Surrogate-model predictions

Compound, Symmetry, Case, Theory, Remark, Result
wurtzite AlN, P63mc, In on Al's site next to Zr on Al's site, surrogate HSE06, shallow levels aren't counted, trap level Et − Ev (+1/0) 4.49 eV
monoclinic HfO2, -, P–C defect pair (P_Hf–C_Hf), surrogate HSE06, shallow levels aren't counted, trap level Et − Ev (+3/+2) 0.41 eV
bixbyite In2O3, Ia-3, Sc–Ca defect pair (Sc_In–Ca_In), estimated HSE06, shallow levels aren't counted, trap level Et − Ev (0/-1) 0.89 eV
GaN, -, Mn–P defect pair (Mn_i–P_Ga), estimated HSE06, shallow levels aren't counted, trap level Et − Ev (+1/0) 2.81 eV